Surrogate-model predictions

{"compound": "zinc-blende GaP", "system": "Ru interstitial, q = +3", "method": "ML-r2SCAN", "rate-limiting migration barrier [eV]": 1.51}
{"compound": "zircon, ZrSiO4", "system": "F on the O sublattice paired with F substituting for O at nearest-neighbour distance", "method": "ML-estimated HSE06", "remark": "shallow levels aren't counted", "(0/-2) level measured from the valence band maximum [eV]": 5.97}